Estimates, from a fitted model

For each compound: ML-estimated smallest direct gap [eV]; ML-estimated Debye temperature [K]; ML-estimated melting point [K]
HoPSe 0.92, 309, 1800
MgSi₀.₃Ge₀.₇N₂ 5.18, 712, 1900
Rb0.1K0.9CeS2 2.42, 258, 1800
SnIn₆Te₁₀ 1.15, 156, 930
GeS₀.₃₁Se₀.₆₉ [Pnma] 1.30, 233, 870
Ba₂LaMoO₆ 1.58, 343, 2200
O₄Sm₂Yb 2.41, 364, 2500
GeS₀.₁₁Se₀.₈₉ 1.25, 226, 850